Q: What is the ML-estimated Debye temperature θ_D of LaCo4P12?
A: 614 K.